All values below are estimates from a machine-learned model of what the named method would give, not calculations or measurements. Some random noise has been added.

What does estimated r2SCAN give for the relaxed work of separation (impurity left on the energetically preferred surface) of baddeleyite-type ZrO2(111) covered first with O at an areal density of 4.0 nm^-2 and then with Pd(111) (remark: not checked against measurements)? 0.69 J/m2.
System: a layer of V(110) on a substrate of V-ended V2AlC(0001) (211 MAX structure) with N at 1/2 monolayer coverage sandwiched between them (remark: this method has passed no lab check, and failed one on pairs that react); functional: estimated r2SCAN+rVV10; relaxed separation energy per unit area: 5.32 J/m2.
According to estimated r2SCAN, the relaxed separation work for the Mo(110)/ZrN(110) (rock salt structure) boundary decorated with 1.4e15 atoms/cm² of C (remark: not checked against measurements) equals about 3.1 J/m².
Estimated relaxed interfacial work of separation for Cu(111) deposited over 3.3e14 B atoms per square centimetre on Zr-ended aluminium diboride-type ZrB2(0001) (remark: this method has passed no lab check, and failed one on pairs that react) (estimated r2SCAN+rVV10): 4.3 J/m2.
The table lists the estimated r2SCAN impurity-modified work of separation for Cu(111) on zircon-type HfSiO4(100) with C at a dose of 5.1e14 cm^-2 between them (remark: not checked against measurements) as 0.3 J/m2.
The estimated r2SCAN functional places the relaxed work of separation for Rh(001) on O-ended delafossite-type PdCoO2(0001) with S at an areal density of 10.9 nm^-2 between them (remark: not checked against measurements) at 0.2 J/m².
